As2Re2O9 in Fdd2; ML-r2SCAN; C44 30.5 GPa
copper niobium sulfide (CuNb4S8) in F-43m; ML-r2SCAN; C44 35.6 GPa
scandium hafnium boride (Sc2HfB6) in P6/mmm; ML-r2SCAN; C44 223.2 GPa
F1 O7 Ti5 in R3m; ML-r2SCAN+U; C44 39.3 GPa
scandium silver germanide (Sc2AgGe2) in P4/mbm; ML-r2SCAN; C44 71.4 GPa
WCr in Fd-3m; ML-r2SCAN; C44 127.4 GPa
intermetallic Sc4TiIn5 in P4/mmm; ML-r2SCAN; C44 65.6 GPa
zirconium niobium oxide (Zr2Nb3O6) in R32; ML-r2SCAN+rVV10; C44 92.3 GPa
Ga6 O1 Zr1 in P4/mmm; ML-r2SCAN; C44 27.0 GPa
Ti3InCN in P-3m1; ML-r2SCAN; C44 111.3 GPa
Pt1 Si3 Zn4 in R-3m; ML-r2SCAN; C44 21.0 GPa
calcium iridium antimonide (Ca6IrSb) in I4/mmm; ML-r2SCAN; C44 21.1 GPa
intermetallic Ca3ScPt4 in P4/mmm; ML-r2SCAN; C44 37.3 GPa
V6Ga2N in P-3m1; ML-r2SCAN; C44 81.6 GPa
Sc4BTe3 in Cmmm; ML-r2SCAN; C44 45.5 GPa
YInSe2 in P2/m; ML-r2SCAN+rVV10; C44 16.7 GPa